# A fitted model's guesses for materials that may not exist (not first-principles results)

compound & symmetry & case & method & remark & result \\
\hline
amorphous SiO2/HfO2 with an oxide layer of 50% Al and 50% V & - & - & ML-r2SCAN & a learned potential made the glass; this method failed a lab check; the HfO2 is largely crystalline & ΔVt 0.03 V \\
Ir1 Ni3 & #11 & - & ML-r2SCAN & - & predicted band gap 0.0 eV \\
Ba4 Cr3 Ga1 O10 & #38 & absolute temperature 300 K & ML-r2SCAN+U & - & lattice thermal conductivity κ$_{pure}$ of isotopically pure material 3.2 W m⁻¹ K⁻¹ \\
Au deposited on InGaAs$_2$(110) & - & - & ML-r2SCAN & - & interfacial energy per unit area (γ$_{int}$) 0.5 J/m² \\
(010)-oriented Ca24 Mg7 O32 Pb1 surface & #12 & - & ML-r2SCAN & - & surface energy γ 0.8 J/m² \\
Al1 Bi2 Cs2 Li1 & #72 & - & ML-r2SCAN+rVV10 & - & electron band mass 0.5 m_e \\
Sr8SiSb2Pb4Se9 & P3m1 & (01-11) surface & ML-RPBE & - & RPBE-calculated hydrogen adsorption energy ΔE_H* 0.0 eV \\
monolayer WSe2 on Ru(0001) & - & - & ML-r2SCAN+rVV10 & - & unrelaxed work of separation W$_{sep}$ 1.3 J/m² \\
Mg3SbN & R-3m & - & ML-r2SCAN+rVV10 & - & m$_h$* 0.4 m_e \\
amorphous Si77Al23 oxynitride with 11% N & - & - & ML-r2SCAN+rVV10 & a learned potential made the glass & energy of formation -2.7 eV atom⁻¹ \\
perovskite NdScO$_3$(101) with a tetragonal MnGa(001) overlayer & - & - & ML-r2SCAN+rVV10 & this method failed a lab check & W$_{sep}$ 1.7 J/m² \\
amorphous Sc$_{0.87}$Al$_{0.13}$O$_{1.5}$ & - & - & an ML model of a learned potential & - & mass density 3.8 g/cm³ \\
amorphous Co67Ge33 oxide & - & - & ML-r2SCAN+rVV10 & a learned potential made the glass & mass density 5.0 g/cm³ \\
Ba8 Hg2 Se7 Te3 & #123 & - & ML-r2SCAN & - & predicted band gap 1.0 eV \\
amorphous Lu$_{0.79}$Ca$_{0.21}$O$_x$N$_y$ (N/(N+O) = 0.26) & - & - & ML-r2SCAN with HSE06's shift & a learned potential made the glass; this method failed a lab check & predicted Tauc gap 3.3 eV \\
SnCl$_4$·3H$_2$O & #14 & - & ML-r2SCAN+rVV10 & - & m$_h$* 9 m_e \\
RaSb2 & P21/m & - & ML-r2SCAN+rVV10 & without LO-TO splitting & ω$_{max}$(Γ) 157 cm-1 \\
Ca3AlAs3 & Pnma & - & ML-DD-r2SCANH with spin-orbit coupling & - & predicted band gap 1.6 eV \\
tetragonal MgAs$_4$(100) with a fcc Ag(110) overlayer & - & - & ML-r2SCAN+rVV10 & this method failed a lab check & W$_{sep}$ 1.1 J/m² \\
amorphous Si$_{0.56}$Al$_{0.44}$O$_x$N$_y$ (N/(N+O) = 0.32) & - & - & ML-r2SCAN & a learned potential made the glass & ΔE$_f$ -2.3 eV atom⁻¹ \\
two-layer Li$_2$WSe$_4$ & - & - & ML-r2SCAN+rVV10 & this method failed a lab check & work of separation W$_{sep}$ 0.20 J/m² \\
Ca2Ni3PdP4 & P-4m2 & - & ML-PBEsol & - & predicted band gap 0.0 eV \\
Ba1 Pt1 Sn2 Zn1 & #129 & Vac$_{Zn}^{×}$ defect, zinc-rich environment & ML-r2SCAN & - & defect formation enthalpy ΔH$_f$ 0.8 eV \\
(114)-oriented Co1 In4 Mg4 Pt6 Sn1 surface & #71 & - & ML-r2SCAN & - & surface energy γ 1.1 J/m² \\
(01$\bar{1}$8)-oriented Ba2 La2 Mg1 O12 Ti3 surface & #148 & - & ML-r2SCAN & - & surface energy γ 1.2 J/m² \\
scheelite CaWO$_4$(001) with a tetragonal SrMoO$_4$(112) overlayer & - & - & ML-r2SCAN+rVV10 & this method failed a lab check & W$_{sep}$ 1.1 J/m² \\
amorphous Zr$_{0.45}$Hf$_{0.4}$Si$_{0.15}$O$_2$ & - & - & ML-r2SCAN with HSE06's shift & a learned potential made the glass; this method failed a lab check & predicted Tauc gap 5.3 eV \\
GaOI & P21/m & (001) surface & ML-r2SCAN & - & ionization energy 5.9 eV \\
As3 Ba2 V1 & #4 & Va$_{As}^{×}$ defect, arsenic-rich environment & ML-r2SCAN & - & defect formation enthalpy ΔH$_f$ 2.2 eV \\
Ba2 In1 K1 Mg1 Mo1 O8 & #1 & - & ML-r2SCAN & - & m$_h$* 3.2 m_e \\
ErPt$_2$ deposited on CdS(10$\bar{1}$0) & - & - & ML-r2SCAN with HSE06 band edges & this method failed a lab check; 4f levels left out & n-type Schottky barrier height 0.0 eV \\
Ag1 Au3 B24 Mg4 & #141 & - & ML-r2SCAN & - & ΔH$_f$ -0.1 eV atom⁻¹ \\